Machine-learning estimates for real and hypothetical materials (not first-principles results)

## (0001) Mg2B2Te2As surface in P-3m1
ML-r2SCAN results
E_surf: 0.1 J m-2

## xenotime TbPO4, vanadium-for-terbium substitution, in the growth that favours it most
ML-r2SCAN with HSE06 band edges results
remark: further charges may be stable
defect formation energy at mid-gap: 1.2 eV

## CaMg2Br6 in C2/m
ML-HSE06 results
predicted energy gap: 5.5 eV

## (110) SrC6N8 surface in Imm2, from the bulk band edges
ML-HSE06 results
ionization potential: 7.7 eV

## Hf2Mg3Ni3O10 in I4
ML-r2SCAN+U, with HSE06's ε∞ results
static εr: 12

## Mn3SiAg16Se4S9 in P-1
ML-r2SCAN+rVV10 results
electron effective mass m*: 0.22 m_0

## Re (0001)/1L-InSe contact
ML-r2SCAN+rVV10 results
rigid work of separation: 2.3 J m-2

## Zn2MnSnO6 in R-3m
ML-r2SCAN+U results
predicted energy gap: 1.9 eV

## SmRh (100)/LiNbO2 (0001) contact
ML-r2SCAN+rVV10 with HSE06 band edges results
remark: this method failed a lab check; 4f levels left out
electron injection barrier: 1.8 eV

## CaPa2S6 in P-31m
ML-r2SCAN+rVV10 results
predicted energy gap: 2.0 eV

## HfIn6Ge3O18 in Ia-3d
ML-r2SCAN results
average linear thermal expansion coefficient at 300 K: 8 ppm/K

## amorphous In–Ge–W–O (15.3 at.% In, 10 at.% Ge, 8 at.% W and 66.8 at.% O)
ML-r2SCAN+rVV10 results
remark: a learned potential made the glass
elastic modulus: 72 GPa

## P-3m1 AgScSe2(10-12) on Fd-3m MgAl2O4(100), fit 4
ML-r2SCAN+rVV10 with HSE06 band edges results
VBM of the film relative to the substrate: 3.6 eV

## CaSc3Cu19O15 in R-3
ML-HSE06+D3 results
predicted energy gap: 2.5 eV

## LaAl7O12 in C2/c, antisite lanthanum on the aluminum sublattice (LaAl)
ML-r2SCAN with HSE06 band edges results
remark: further charges may be stable
(−/0) defect level above the top of the valence band: 5.8 eV

## Cr2AlC (0001) covered by bcc W (110), fit 3
ML-r2SCAN+rVV10 results
remark: this method failed a lab check
ideal work of separation: 6.1 J m-2

## ZrZnTcPt13 in I41md
ML-r2SCAN results
rigidity modulus: 84 GPa

## MgScO(BO3) in Pnma, (210) face, from the bulk band edges
ML-r2SCAN results
ionization potential: 6.8 eV

## K4Al3P3H4 in P-1, neutral phosphorus vacancy (VP), P-rich
ML-r2SCAN results
ΔEf: 3.4 eV

## LiMg2Nb3Tl2O13 in Imma, thallium vacancy (VTl), in the growth that favours it most
ML-r2SCAN with HSE06 band edges results
remark: further charges may be stable
defect formation energy at mid-gap: 3.5 eV

## alpha-Cr, dilute solid solution of silver
ML-r2SCAN results
ΔH_sol (elemental solute reference): 1.9 eV

## BaPt2Ge in P4mm
ML-r2SCAN results
predicted energy gap: 0.0 eV

## (100) BaRhIr3 surface in I4mm
ML-r2SCAN results
work function φ: 3.5 eV

## (20-1) Ta3Mo3C surface in P2_1/m
ML-r2SCAN results
work function φ: 4.5 eV